Estimated by a model fitted to DFT

Crystal & Theory & Remark & Work of separation per unit area [J m⁻²] \\
\hline
HoTl(100) [Pm$\bar{3}$m]/TaVO$_5$(100) [Pnma] & ML-predicted r2SCAN+rVV10 & this method failed a lab check: work of separation & 2.64 \\
RuAl(110) [Pm$\bar{3}$m]/In(101) [I4/mmm] & ML-predicted r2SCAN+rVV10 & - & 2.6 \\
Zr$_2$Ni(211) [I4/mcm]/LaBi(100) [Fm$\bar{3}$m] & ML-predicted r2SCAN+rVV10 & - & 1.85 \\
Cs$_2$S(100) [Pnma]/PbSb$_2$O$_6$(10$\bar{1}$2) [P$\bar{3}$1m] & ML-predicted r2SCAN+rVV10 & - & 1.08 \\
VIr$_3$(100) [Pm$\bar{3}$m]/Sc$_5$Ge$_3$(10$\bar{1}$0) [P6$_3$/mcm] & ML-predicted r2SCAN+rVV10 & - & 4.88 \\
rhombohedral RbLaS2(0001) covered by hexagonal Ru7B3(0001) & ML-predicted r2SCAN+rVV10 & this method failed a lab check: work of separation & 0.44 \\
P4/mmm TiAl(001) on P6422 TaSi2(0001) & ML-predicted r2SCAN+rVV10 & - & 4.89 \\
MgPd(111) [Pm$\bar{3}$m]/WSe$_2$(0001) [P6$_3$/mmc] & ML-predicted r2SCAN+rVV10 & this method failed a lab check: work of separation & 0.88 \\